CrGeVO6 (space group P42nm, no. 102) was studied in ML-r²SCAN+U, where its modulus of rigidity equals 116 GPa.